Surrogate-model predictions

We ran ML-estimated r²SCAN+rVV10 on TiAl(110) deposited on Pt(111) and found that its work of interfacial separation is 5.35 J/m².